Estimates, from a fitted model

# ML-estimated fundamental band gap [electron volts]; ML-estimated melting point [K]
Mg3Sb0.95Ga0.05N: 1.03 1568
Ga6Te10Si0.99Sn0.01: 1.15 1015
MnLi2Te3: 0.58 914
CoHoY2O6 (Pnma): 2.35 2217
Ca0.34Sr0.66F2: 10.80 1584
Rb2BaGeS4: 3.70 1275
BaSe0.5Te1.5: 1.23 1326
Cs2NaBiBr1.32Cl4.68: 3.10 858
PBe2BiO6 (P-1): 4.03 1287
NaGdTl2Cl6: 4.28 804
As2Ni3S7: 1.12 951
Mg3B49.4O0.6C8: 2.60 2339
Cs0.01Rb0.99Cl (Fm-3m): 8.36 980
SbBrO: 2.99 663
Nb0.04O6Sb0.96ScSr2: 3.66 2382
Y1.6La0.4NiMnO6: 1.64 1877
Cd0.9Ca0.1Te (F-43m): 1.68 1219
Pr4Ti(SeO)4: 0.42 1828
Ag3Al3Ge7S20: 2.92 1019
GaAs0.96N0.04: 1.23 1392
GaKTe2 (I4/mcm): 1.65 1045
NaHoTe2: 2.19 1576
ReSm3S7: 1.11 1713
Ge2Sb2S2O3: 1.99 942